Surrogate-model predictions

cubic Cu(111)/hexagonal TaB2(10-11) stack / ML-estimated r²SCAN+rVV10 / work of separation: 3.2 J/m²
hexagonal NbGe2(0001)/orthorhombic V2B3(010) stack / ML-estimated r²SCAN+rVV10 / work of separation: 4.3 J/m²
rhombohedral Ba3Nb2O8(01-12)/monoclinic Gd3BiO3(100) stack / ML-estimated r²SCAN+rVV10 / work of separation: 1.2 J/m²
Fm-3m Co2MnSn(110) on Immm RbO(011) / ML-estimated r²SCAN+rVV10 (remark: this method failed a lab check: work of separation) / work of separation: 0.5 J/m²